| Crystal | Space group | Case | Theory | Remark | Result |
|---|---|---|---|---|---|
| tetragonal Ta8Pd | #139 | - | ML-r2SCAN meta-GGA | - | plasma frequency 4.91 eV |
| cubic Ag3Ge5P6 | #217 | hydrogen interstitial | an ML model of the study of a defect (r2SCAN, against HSE06's band edges) | further charges may be stable | E_f(defect) at EF = (EV + EC)/2 for the most favorable chemical potentials 1.47 eV |
| tetragonal Mg5Ga | #123 | - | ML-r2SCAN meta-GGA | - | bulk modulus 44.1 GPa |
| orthorhombic Sc3IrSi3 | #62 | - | ML-r2SCAN meta-GGA | - | estimated electronic band gap 0.00 eV |